# ML estimates for possibly hypothetical materials (not simulated directly)

With ML-r2SCAN, we obtain for B1 Ga4 In3 O16 Rb8 (F-43m) a shear modulus of 32 GPa.
With ML-r2SCAN, we obtain for Co9 Nb2 V1 (P2_1/c) a shear modulus of 98 GPa.
Calculations on As1 Cs1 Eu1 S3 (P2_1/c) with ML-r²SCAN+rVV10 yield a shear modulus of 13 GPa.
Calculations on Pd1 Sr1 Zn2 (Cmcm) with ML-r2SCAN yield a shear modulus of 20 GPa.
Calculations on Na2CaPbBr6 (I4/mmm) with ML-r²SCAN+rVV10 yield a shear modulus of 10 GPa.
With ML-r²SCAN+rVV10, we obtain for Bi1 Pd3 Sb1 (P-1) a shear modulus of 25 GPa.
With ML-r²SCAN+rVV10, we obtain for Cs2InBTe5 (Pc) a shear modulus of 7 GPa.
With ML-r²SCAN+rVV10, we obtain for As4 La3 O4 Ru4 V9 (C2) a shear modulus of 70 GPa.